Machine-learning estimates, not calculations

Crystal, Functional, Remark, Work of separation [J/m²]
Ni₃P (110) covered by IrO₂ (100), ML-r2SCAN+rVV10, -, 2.1
I4/mmm TiAl3(001) on Fm-3m LaP(100), ML-r2SCAN+rVV10, this method failed a lab check: work of separation, 1.7
WS₂ (0001) covered by LaZn (111), ML-r2SCAN+rVV10, this method failed a lab check: work of separation, 1.1
P6/mmm ScB2(0001) on Fm-3m K2SiF6(110), ML-r2SCAN+rVV10, this method failed a lab check: work of separation, 0.6
LaRu₂ (111) covered by PrHg (110), ML-r2SCAN+rVV10, -, 2.4
GaF₃ (101̄4) covered by NbTe₄ (110), ML-r2SCAN+rVV10, this method failed a lab check: work of separation, 0.5
NaInSe₂ (101̄4) covered by Ir₃Ge₇ (110), ML-r2SCAN+rVV10, this method failed a lab check: work of separation, 0.9
Fd-3m HfMo2(111) on C2/m Ga4GeO8(20-1), ML-r2SCAN+rVV10, this method failed a lab check: work of separation, 1.6
K₂PtCl₄ (001) covered by IrO₂ (110), ML-r2SCAN+rVV10, this method failed a lab check: work of separation, 0.4
Fddd TiSi2(001) on P6/mmm LaCu2(0001), ML-r2SCAN+rVV10, -, 3.3
Cu₂O (111)–NiAl (110) interface, ML-r2SCAN+rVV10, this method failed a lab check: a work of adhesion's change between two substrates, 2.2
BeSe (100) covered by Cu₃TaSe₄ (100), ML-r2SCAN+rVV10, -, 0.6